# Learned estimates of DFT results for real and hypothetical materials

crystal	method	remark	result
Fd-3m Ge (111) with an I4/mmm Sr2ZnN2 (001) overlayer, lattice match 2	ML-r2SCAN+rVV10 with HSE06 band edges	-	VBO (Sr2ZnN2 relative to Ge) -0.47 eV
Fm-3m SnF3(110) on I-42d CuGaS2(110)	ML-r2SCAN+rVV10 with HSE06 band edges	-	VBO (SnF3 relative to CuGaS2) -1.95 eV
R-3m BaGeF6 (10-10) with a Fd-3m Mg2GeO4 (110) overlayer	ML-r2SCAN+rVV10 with HSE06 band edges	-	VBO (Mg2GeO4 relative to BaGeF6) 2.95 eV
R-3m RbNdS2 (10-14) with a Fm-3m Na2Se (111) overlayer	ML-r2SCAN+rVV10 with HSE06 band edges	4f levels left out	VBO (Na2Se relative to RbNdS2) 0.17 eV
F-43m CdSe(110) on I-42d AgGaTe2(110)	ML-r2SCAN+rVV10 with HSE06 band edges	-	VBO (CdSe relative to AgGaTe2) -0.85 eV
P63/mmc WS2 (0001) with a P-4m2 InGaAs2 (112) [zincblende (110)] overlayer	ML-r2SCAN+rVV10 with HSE06 band edges	-	VBO (InGaAs2 relative to WS2) 0.42 eV
Pbam Pb3O4 (100) with a F-43m AlAs (100) overlayer	ML-r2SCAN+rVV10 with HSE06 band edges	-	VBO (AlAs relative to Pb3O4) 0.59 eV
Pbcn MgTe2O5 (110) with a F-43m BN (110) overlayer	ML-r2SCAN+rVV10 with HSE06 band edges	-	VBO (BN relative to MgTe2O5) -0.95 eV
I-42d CuGaSe2 (101) with a Pa-3 RuS2 (100) overlayer	ML-r2SCAN+rVV10 with HSE06 band edges	-	VBO (RuS2 relative to CuGaSe2) -0.64 eV
F-43m ZnSe (110) with a P-3m1 HfS2 (0001) overlayer	ML-r2SCAN+rVV10 with HSE06 band edges	-	VBO (HfS2 relative to ZnSe) -0.72 eV
Fm-3m YN(100) on Fd-3m ZnGa2O4(100)	ML-r2SCAN+rVV10 with HSE06 band edges	-	VBO (YN relative to ZnGa2O4) 3.03 eV
R-3m TlErS2 (0001) with a P3121 GeO2 (10-11) overlayer	ML-r2SCAN+rVV10 with HSE06 band edges	4f levels left out	VBO (GeO2 relative to TlErS2) -4.21 eV
P4/nmm SmSF (001) with a Pnma Sb2S3 (100) overlayer	ML-r2SCAN+rVV10 with HSE06 band edges	4f levels left out	VBO (Sb2S3 relative to SmSF) 0.77 eV
P63mc CdSe(11-20) on P63/m PrBr3(11-20)	ML-r2SCAN+rVV10 with HSE06 band edges	4f levels left out	VBO (CdSe relative to PrBr3) 1.62 eV
P42/mnm TiO2 (101) with a R-3m Bi2Te2Se (0001) overlayer	ML-r2SCAN+rVV10 with HSE06 band edges	-	VBO (Bi2Te2Se relative to TiO2) 2.04 eV
P42/mnm MgH2 (100) with a Fm-3m LiBr (100) overlayer	ML-r2SCAN+rVV10 with HSE06 band edges	-	VBO (LiBr relative to MgH2) 0.01 eV
R-3 ZnSnF6(01-12) on P4bm Ba2TiSi2O8(100)	ML-r2SCAN+rVV10 with HSE06 band edges	-	VBO (ZnSnF6 relative to Ba2TiSi2O8) -1.95 eV
F-43m ZnTe (110) with a Fm-3m KBr (100) overlayer	ML-r2SCAN+rVV10 with HSE06 band edges	-	VBO (KBr relative to ZnTe) -2.08 eV
Cmce P(010) on P42/mnm FeF2(101)	ML-r2SCAN+rVV10 with HSE06 band edges	-	VBO (P relative to FeF2) 1.38 eV
I-42m Ag2ZnSnS4 (001) with a Fm-3m KF (100) overlayer	ML-r2SCAN+rVV10 with HSE06 band edges	-	VBO (KF relative to Ag2ZnSnS4) -3.43 eV
Fddd SrN6 (113) with a Pnnm CaBr2 (010) overlayer	ML-r2SCAN+rVV10 with HSE06 band edges	-	VBO (CaBr2 relative to SrN6) 0.00 eV
R3m Sb2TeSe2 (0001) with a P4mm BaTiO3 (110) overlayer	ML-r2SCAN+rVV10 with HSE06 band edges	-	VBO (BaTiO3 relative to Sb2TeSe2) -1.94 eV
P21 Te2O5 (001) with a P42/nmc ZrO2 (001) overlayer	ML-r2SCAN+rVV10 with HSE06 band edges	-	VBO (ZrO2 relative to Te2O5) -0.27 eV
P42/mnm TiO2 (100) with an I4/mmm BaO2 (001) overlayer, lattice match 2	ML-r2SCAN+rVV10 with HSE06 band edges	-	VBO (BaO2 relative to TiO2) 2.14 eV